Estimates, from a fitted model

# ML-estimated forbidden gap [eV]
TlH4C7OF3 (P-1) = 3.30
BiI2F9 = 3.26
Ge2CuF10 = 4.45
Zn0.79Mg0.21WO4 = 3.82
Si0.7Ge0.3B3 (Imma) = 2.04
Na4CeSb9S2O15 = 2.27
Sb2Se2.41S0.59 = 1.19
BaS4W = 2.32
Zn0.48Cd0.52Se = 2.07
TlTi1.7Ni0.3S4 = 0.54
CuInGeS4 = 2.22
Sr0.42Pb0.58Se = 1.40
BiPYO4Br (P4/mmm) = 2.95
NaAgGeS3 = 2.52
Al2GeB2O8 = 6.62
Ba2CuGe1.98Bi0.02O7 (P-421m) = 2.90
Pb0.25Sr0.75Te0.55Se0.35S0.1 = 1.55
Rb2BeFe2I8 = 2.69
LaMoClO4 = 3.55
Be3Al1.4Fe0.6Si6O18 = 5.12
Hg0.64Cd0.36Te (F-43m) = 0.25
Cs1.8K0.2CO3 = 5.03
Al4GaAgSe0.25S7.75 (P-42m) = 3.27
NdPrCl4 (C2/c) = 1.48